Predictions of a model fitted to DFT (not simulated directly):

Ba4SrO5 in I4/m, Pr_Sr; ML-r2SCAN with HSE06 band edges (remark: further charges may be stable; 4f levels left out); transition level above valence band (+1/0): 3.5 eV